These calculated values have been blurred a little, so none is exact

Si3N4 [P63/m], vacancy-mediated carbon diffusion, β-phase, on N's site, paired with a vacancy of N, charge 0; approximate r2SCAN (remark: In r2SCAN a form with the empty site further from the guest, or the host further rearranged, lies up to 0.4 eV below the lowest compact form; The program warned of excitonic_instability at the lowest form or on the highest hop, so an electronic state may not be the lowest; At the highest saddle the closed shell isn't the lowest electronic state); activation energy for migration (at least along [0 0 1]): 5.35 eV
ZnO [P63mc], Au(i) in charge state +1, wurtzite; approximate r2SCAN; migration barrier (in all three dimensions): 0.81 eV
GaP [F-43m], interstitial Zn diffusion, zinc-blende, charge +2; approximate r2SCAN; kinetic barrier to long-range diffusion (in all three dimensions): 0.63 eV
bcc Nb, Nb-site Si with an adjacent Nb vacancy; approximate r2SCAN; diffusion barrier (in all three dimensions): 0.88 eV
TaC [Fm-3m], Mg migration by the vacancy mechanism, rock-salt, on Ta's site, paired with a vacancy of Ta; approximate r2SCAN (remark: The lowest form has the vacancy as far from the guest as the definition allows, so they may repel, and be kept together only by the definition); diffusion barrier (in all three dimensions): 5.13 eV
zinc-blende GaAs, interstitial W in charge state 0; approximate r2SCAN (remark: At the highest saddle the closed shell isn't the lowest electronic state; If the spin changes on the way, to 2 unpaired electrons, the barrier in r2SCAN in the smaller cell could be as low as 1.54 eV); migration barrier (in all three dimensions): 1.92 eV
ZnS, +3 state of B interstitial, zinc-blende; approximate r2SCAN; energy barrier for diffusion (excluding formation) (in all three dimensions): 1.14 eV
bulk 2H-WS2, diffusing Fe interstitials in charge state 0, unpaired electrons: 2; approximate HSE06; activation energy for migration (within the (0 0 1) plane): 0.81 eV
SnO2 [P42/mnm], palladium migration by the interstitial mechanism, rutile, charge +2; approximate r2SCAN; migration barrier (along [0 0 1]): 0.97 eV
crystalline InGaZnO4, with Ga and Zn ordered in rows, interstitially diffusing Mn in the +2 charge state, unpaired electrons: 5; approximate HSE06 (remark: In r2SCAN a form with the displaced host atom further from the guest, or the host further rearranged, lies up to 0.4 eV below the lowest compact form); migration enthalpy (along [0 1 0]): 0.35 eV
litharge-type SnO, N atom at an interstitial site, q = -1; approximate r2SCAN (remark: In r2SCAN a form with the displaced host atom further from the guest, or the host further rearranged, lies up to 0.5 eV below the lowest compact form); diffusion barrier (within the (0 0 1) plane): 0.91 eV
La2O3, H_int in the +1 charge state, hexagonal; approximate HSE06; activation energy for migration (within the (0 0 1) plane): 0.59 eV